Machine-learning estimates, not calculations

When Si on Zr's site next to Te on O's site in monoclinic ZrO2 [P21/c] is calculated with ML-HSE, the pair binding energy (positive if bound) for Fermi level at the host's own trapped hole's level is 1.87 eV.

We ran ML-predicted HSE on a defect pair of a Si-on-C antisite and Si-site F (SiC–FSi) in 4H-carborundum and found that its pair binding energy (positive if bound) for EF = Ev + Eg/2 is 2.64 eV.

When diffusion of the Fe_Zn-V_Zn complex in wurtzite zinc(II) oxide [#186] (q=-3) is calculated with estimated HSE, the migration barrier is 1.02 eV.

When interstitial Na next to interstitial O in monoclinic HfO2 [P21/c] is calculated with estimated HSE (remark: shallow levels aren't counted), the transition level ε(1+/1−) measured from the VBM is 2.14 eV.

We ran ML-predicted HSE on a defect pair of Ga-site Mg and Ga-site La (MgGa–LaGa) in wurtzite gallium(III) nitride (remark: shallow levels aren't counted) and found that its acceptor ionization energy (0/1−) is 0.8 eV.

When a defect pair of a Si-on-Hf antisite and Hf-site K (SiHf–KHf) in hafnium orthosilicate [#141] is calculated with ML-HSE (remark: shallow levels aren't counted), the transition level ε(2+/1+) measured from the VBM is 0.19 eV.

We ran ML-estimated HSE on a defect pair of B-site Si and B-site Ge (SiB–GeB) in hexagonal boron nitride and found that its pair binding energy (positive if bound) for (Ge_B-Si_B)^{•} formed from Ge_B^{×} + Si_B^{•} is 0.26 eV.

When interstitial N diffusion in α-quartz silicon dioxide [#154] (q=+1) is calculated with ML-r²SCAN, the migration barrier is 1.51 eV.